Similarly, the ML-estimated static dielectric constant of Hf1 K1 O5 P1 is 9.
"SmHoO3","ML-estimated relative permittivity","30"
Hf2 N3 is described by an ML-estimated static dielectric constant of 49.3.
The ML-estimated static dielectric constant of Co1 Mn1 S6 Y2 is on the order of 19.4.
B1 Ge1 Na1 S4 exhibits an ML-estimated relative permittivity of 9.
Ga0.89In0.11N has an ML-estimated static relative permittivity of 8.